Within an ML model of a learned potential, a-Ge0.25Si0.21S0.54 is found to have a volumetric mass density of 2.4 g/cm³.